# Neural-network predictions for known or invented materials

1. In2Pd [Pnma]: ML-r²SCAN elastic stiffness constant C<sub>66</sub> 32.4 GPa
2. TbRhSc [Pnma]: ML-r²SCAN elastic stiffness constant C<sub>66</sub> 26.4 GPa